Surrogate-model predictions

Formula & Space group & Case & Theory & Result \\
\hline
α-SnO & P4/nmm & C on O's site next to N on O's site & surrogate HSE & E_bind for neutral defects (energy released on pairing) 0.98 eV \\
3C-SiC & F-43m, cubic & (Ge_Si–S_Si) defect complex & ML-estimated HSE & E_bind for (Ge_Si-S_Si)• from Ge_Si× + S_Si• (energy released on pairing) -0.02 eV \\